Calculated results with some random noise added

* wurtzite GaN (P63mc), Mg_Ga-S_N complex: approximate HSE06 charge-conserving binding energy for Mg_Ga(-1) + S_N(+1) → Mg_Ga–S_N(0) 0.46 eV